Estimates for ideal, clean interfaces

Imm2 Cu2SnTe3(101) on Cmce Ga(001) | ML-estimated r2SCAN+rVV10 | W_sep 0.97 J m-2